Machine-learning estimates, not calculations

surrogate r2SCAN+rVV10 predicts that the hexagonal Nb2AlC(0001)/tetragonal MgF2(101) interface (remark: this method failed a lab check: work of separation) has a W_sep of 1.22 J m⁻².
surrogate r2SCAN+rVV10 predicts that the hexagonal Ru2B3(10-12)/tetragonal Gd2BiO2(101) interface has a W_sep of 2.25 J m⁻².
surrogate r2SCAN+rVV10 predicts that the AgMg(110)–Ga-ended Ti2GaC(0001) interface (remark: this method has passed no lab check, and failed one on pairs that react) has a W_sep of 2.15 J m⁻².
surrogate r2SCAN+rVV10 gives the cubic TaN(100)/orthorhombic Pd3B(110) interface a W_sep of 2.76 J m⁻².